Properties predicted by machine learning for known or invented materials.

Crystal, Space group, Functional, Result
film of BaSiF6(11-20) [R-3m] on Si(111) [Fd-3m], -, ML-r2SCAN+rVV10, interface dipole Δ -1.04 eV
Ba5Cu4Mg, "P4/mmm, No. 123", ML-DFT (r2SCAN), ε_1 at 633 nm 2.9
La2InSc, "P4/mmm, No. 123", ML-DFT (r2SCAN), product of resistivity and mean free path 18.4 ×10⁻¹⁶ Ω m²
manganese thiogallate, "I-42m, No. 121", ML-r2SCAN+rVV10 and r2SCAN, maximum thickness-shear electromechanical coupling coefficient k² 0.6 %